ML-r2SCAN with hybrid band edges gives amorphous B0.6Ho0.4O1.9 on monolayer MoTe2 (remark: a learned potential made the glass; this method failed a lab check; 4f levels left out) a ΔE_c (B0.6Ho0.4O1.9 relative to MoTe2) of 2.45 eV.
ML-r2SCAN with hybrid band edges gives Ta0.7B0.3O2.2 on ML MoTe2 (remark: a learned potential made the glass; this method failed a lab check) a ΔE_c (Ta0.7B0.3O2.2 relative to MoTe2) of 0.52 eV.
ML-r2SCAN with hybrid band edges predicts that Al0.5Tb0.5O1.09N0.27 on Si (remark: a learned potential made the glass; this method failed a lab check; 4f levels left out) has a ΔE_c (Al0.5Tb0.5O1.09N0.27 relative to Si) of 1.46 eV.
ML-r2SCAN with hybrid band edges predicts that GaBO3 on ML WS2 (remark: a learned potential made the glass; this method failed a lab check) has a ΔE_c (GaBO3 relative to WS2) of 0.87 eV.
ML-r2SCAN with hybrid band edges predicts that La0.8Zr0.2O1.6 on 4H-SiC (remark: a learned potential made the glass; this method failed a lab check) has a ΔE_c (La0.8Zr0.2O1.6 relative to 4H-SiC) of 0.24 eV.
ML-r2SCAN with hybrid band edges gives Sr0.8Al0.2O0.8N0.2 on GaN (remark: a learned potential made the glass; this method failed a lab check) a ΔE_c (Sr0.8Al0.2O0.8N0.2 relative to GaN) of 0.62 eV.
ML-r2SCAN with hybrid band edges gives amorphous SnMgO3 on monolayer MoS2 (remark: a learned potential made the glass; this method failed a lab check) a ΔE_c (SnMgO3 relative to MoS2) of 0.33 eV.
ML-r2SCAN with hybrid band edges gives Ga0.7Hf0.3ON0.43 on GaN (remark: a learned potential made the glass; this method failed a lab check) a ΔE_c (Ga0.7Hf0.3O1N0.43 relative to GaN) of 0.61 eV.
ML-r2SCAN with hybrid band edges gives Nb0.6Al0.4O2.1 on 4H-SiC (remark: a learned potential made the glass; this method failed a lab check) a ΔE_c (Nb0.6Al0.4O2.1 relative to 4H-SiC) of -0.02 eV.
ML-r2SCAN with hybrid band edges gives SiTiO4 on ML WSe2 (remark: a learned potential made the glass; this method failed a lab check) a ΔE_c (SiTiO4 relative to WSe2) of 0.30 eV.
ML-r2SCAN with hybrid band edges predicts that DyAlO3 on ML WS2 (remark: a learned potential made the glass; this method failed a lab check; 4f levels left out) has a ΔE_c (DyAlO3 relative to WS2) of 2.74 eV.
ML-r2SCAN with hybrid band edges gives BaZnO2 on GaN (remark: a learned potential made the glass; this method failed a lab check) a ΔE_c (BaZnO2 relative to GaN) of 0.61 eV.
ML-r2SCAN with hybrid band edges gives Ga0.6Zr0.4O1.24N0.31 on GaN (remark: a learned potential made the glass; this method failed a lab check) a ΔE_c (Ga0.6Zr0.4O1.24N0.31 relative to GaN) of 0.91 eV.
ML-r2SCAN with hybrid band edges predicts that Si0.8Nb0.2O1.8N0.2 on Si (remark: a learned potential made the glass; this method failed a lab check) has a ΔE_c (Si0.8Nb0.2O1.8N0.2 relative to Si) of 1.40 eV.
ML-r2SCAN with hybrid band edges gives Si0.7Y0.3O1.35N0.34 on ML WSe2 (remark: a learned potential made the glass; this method failed a lab check) a ΔE_c (Si0.7Y0.3O1.35N0.34 relative to WSe2) of 1.90 eV.
ML-r2SCAN with hybrid band edges gives Si0.7Sc0.3O1.85 on ML MoS2 (remark: a learned potential made the glass; this method failed a lab check) a ΔE_c (Si0.7Sc0.3O1.85 relative to MoS2) of 2.79 eV.
ML-r2SCAN with hybrid band edges gives La0.7Nb0.3O1.8 on GaN (remark: a learned potential made the glass; this method failed a lab check) a ΔE_c (La0.7Nb0.3O1.8 relative to GaN) of 1.59 eV.
ML-r2SCAN with hybrid band edges gives Al0.5Hf0.5O1.07N0.46 on GaAs (remark: a learned potential made the glass; this method failed a lab check) a ΔE_c (Al0.5Hf0.5O1.07N0.46 relative to GaAs) of 1.67 eV.
ML-r2SCAN with hybrid band edges gives amorphous Sr2Ho2O5 on SiGe (remark: a learned potential made the glass; this method failed a lab check; 4f levels left out) a ΔE_c (Sr2Ho2O5 relative to SiGe) of 1.61 eV.
ML-r2SCAN with hybrid band edges predicts that Hf0.8Si0.2O2 on InP (remark: a learned potential made the glass; this method failed a lab check) has a ΔE_c (Hf0.8Si0.2O2 relative to InP) of 2.96 eV.
ML-r2SCAN with hybrid band edges gives La0.9Sc0.1O1.09N0.27 on ML MoS2 (remark: a learned potential made the glass; this method failed a lab check) a ΔE_c (La0.9Sc0.1O1.09N0.27 relative to MoS2) of 2.65 eV.
ML-r2SCAN with hybrid band edges predicts that amorphous Sm0.8Sc0.2O1.5 on SiGe (remark: a learned potential made the glass; this method failed a lab check; 4f levels left out) has a ΔE_c (Sm0.8Sc0.2O1.5 relative to SiGe) of 1.95 eV.
ML-r2SCAN with hybrid band edges predicts that Si0.7Ga0.3S1.85 on GaN (remark: a learned potential made the glass; this method failed a lab check) has a ΔE_c (Si0.7Ga0.3S1.85 relative to GaN) of 2.06 eV.
ML-r2SCAN with hybrid band edges gives La0.9Sc0.1O0.91N0.39 on 4H-SiC (remark: a learned potential made the glass; this method failed a lab check) a ΔE_c (La0.9Sc0.1O0.91N0.39 relative to 4H-SiC) of -0.39 eV.